Estimates, from a fitted model

For each compound: ML-estimated band gap energy [electron volts]; ML-estimated total thermal conductivity [W/(m K)]; ML-estimated volume per atom [Å³]; ML-estimated formation enthalpy [eV/atom]
CaCuSF 3.23 1.99 15.49 -2.29
Na2SnSb2O6 (P-3) 3.30 2.01 15.41 -1.75
TlHgCl3 3.43 0.336 28.2 -0.93
K2ZrCsSe4 2.54 0.74 35.7 -1.47
SrPb2O5 2.05 2.14 14.72 -1.57
ordered ZnSi0.5Ge0.5P2 2.02 20.0 19.52 -0.36
K1.9Na0.1Cd2S3O12 5.44 1.60 13.97 -1.78
Ge4SnTe3 (I4/mcm) 0.41 0.97 26.8 -0.13
Ge2AsSe3N2F19 4.16 0.91 15.57 -1.82
RbFeSi3O8 3.72 2.84 14.94 -2.76
LaCa5O12 4.40 2.41 13.60 -2.43
Rb2Hg3S4 2.64 0.54 27.5 -0.69
AgI0.5Cl0.5O4 2.86 1.04 14.47 -0.18
BaB2Te4 1.71 1.47 29.7 -0.49
CeSnO4 2.94 7.6 12.92 -2.86
MnTe0.95O0.05 1.53 2.07 25.9 -0.58
Cd11O26V6 3.05 2.56 13.14 -1.92
Hf0.67Se0.3O1.7 4.37 3.14 13.37 -2.94
AlC2H6SeBr0.15Cl2.85 4.12 1.23 16.00 -0.58
SrTb2CuSe5 1.63 1.09 24.7 -1.78
EuLiP0.98As0.02Se4 1.96 1.18 25.7 -1.11
Cs2SnI5.83Br0.17 1.29 0.397 44.2 -1.08
Ca3BCNCl1.96Br0.04 2.94 2.94 19.06 -1.56
AgAl0.17Ga0.83O2 2.59 4.11 12.15 -1.58
SrAg2SnS4 1.59 0.63 23.6 -0.86
Cs2TeI5.6Br0.4 1.50 0.400 44.0 -0.90
Hf2PdO6 2.13 7.6 11.33 -2.72
Ba3Bi2Te6 0.59 0.68 38.1 -1.14
Ge0.6Sn0.4O2 4.05 31.8 10.64 -1.96
OsSb1.94Ga0.06 0.31 5.4 21.2 -0.09
HoZnB5O10 6.94 5.7 8.94 -2.85
EuLu2S4 (Pnma) 1.92 1.65 23.2 -2.36